| compound | symmetry | functional | reflectivity at 633 nm [%] |
|---|---|---|---|
| Ca3Cr2Ga | P4/mmm | ML-r2SCAN meta-GGA | 55.9 |